# Estimates from a network trained on simulations for real and hypothetical materials (not simulated directly)

| Formula | Symmetry | Functional | Remark | Result |
|---|---|---|---|---|
| HfSiS (001) on a Ca₂Ge (100) substrate, coincidence cell 2 | - | ML-r2SCAN+rVV10 | this method failed a lab check | interface separation energy 0.80 J/m² |
| orthorhombic Al₃Ba₅ClO₉ | C222₁ | ML-HSE06 hybrid DFT | - | predicted band gap 5.50 eV |